ML estimates for possibly hypothetical materials (not simulated directly).

Ba₁₂Lu₅Bi₉O₄₂ [C2/m, #12] by ML-r2SCAN → estimated lowest direct energy gap with spin–orbit effects 1.26 eV
1:2 ordered perovskite barium magnesium tantalum oxide by ML-r2SCAN → elastic stiffness C13 77 GPa
Cd₂Si₂AsP₃ [C2, #5], C-on-As substitution by ML-HSE06 (remark: further charges may be stable) → (0/-1) defect level below the bottom of the conduction band 1.89 eV
Ba₂Ga₃Sn [P3m1, #156] by ML-r2SCAN → CIE 1976 lightness 69.9
ordered Mg₀.₅Cd₀.₅Te [R3m, #160] by ML-r2SCAN → effective hole mass parallel to the ab plane 0.64 m_e
Rb₂NaNbS₄ [Fddd, #70] by ML-r²SCAN+rVV10 shifted to the HSE06 gap → estimated optical absorption onset relative to Eg 0.154 eV
YIrPtS₅ [I4̄, #82] by ML-r²SCAN+rVV10 → largest local moment 0.355 μB
Zn0.375Cd0.625Se/In0.4375Al0.4375Ga0.125As on InP(001) by ML-HSE06 with spin–orbit coupling → estimated bandgap of In₀.₄₃₇₅Al₀.₄₃₇₅Ga₀.₁₂₅As 1.32 eV